Surrogate-model predictions for real and hypothetical materials (not calculations)

Calculations on Sn3CuCaSr (Fmmm) with ML-r²SCAN yield a plasma frequency of 2.18 eV.
Calculations on Ti3NiN2 (P6_3/mmc) with ML-r²SCAN yield a plasma energy in r2SCAN of 3.26 eV.
With ML-r²SCAN, we obtain for Zn2Ru2CaB (P4/mmm) a plasma frequency of 3.72 eV.
Calculations on Sr2Cu3GaSn4 (P-4m2) with ML-r²SCAN yield a plasma frequency of 4.54 eV.
Calculations on Cu2InZn (Pmm2) with ML-r²SCAN yield a plasma frequency of 7.97 eV.
With ML-r²SCAN, we obtain for Ru2Ni3Zn4Al3Sc5 (C2/m) a plasma frequency of 2.85 eV.
With ML-r²SCAN, we obtain for Sn2Au9Ca (R-3m) a plasma frequency of 4.34 eV.
Calculations on Au2Zn12AlTi17 (P4_332) with ML-r²SCAN yield a plasma frequency of 1.63 eV.
Calculations on Ta2MnPd9 (Pa-3) with ML-r2SCAN, from the Fermi surface yield a mean plasma frequency of 2.31 eV.
Calculations on Ti4TaGe3 (P-31m) with ML-r²SCAN yield a plasma frequency of 2.76 eV.
With ML-r²SCAN, we obtain for Ga4CuCoSc2 (Amm2) a plasma frequency of 3.29 eV.
Calculations on Rh2ErSi2 (I4/mmm) with ML-r²SCAN yield a plasma frequency of 4.35 eV.